Approximate values from a learned model for materials that may not exist.

Compound & Symmetry & Theory & C66 [GPa] \\
\hline
Ca2Au3 & Immm, orthorhombic & ML-DFT-r2SCAN & 36.7 \\
Y3Gd5O12 & I212121, orthorhombic & ML-DFT-r2SCAN & 67.5 \\
BaSr4CaAs4 & Ibam, orthorhombic & ML-r²SCAN+rVV10 & 18.5 \\
CoPd9Al2 & P4/mmm, tetragonal & ML-DFT-r2SCAN & 89.6 \\
SrCuTh4O10 & P4/ncc & ML-DFT-r2SCAN & 82.1 \\
FeRu2Cl6 & P42/mnm, tetragonal & ML-r²SCAN+U & 33.6 \\
SrMg(CO3)2 & P-1, triclinic & ML-DFT-r2SCAN & 47.2 \\
Y2RhTa3P4 & P-4m2 & ML-DFT-r2SCAN & 106.0 \\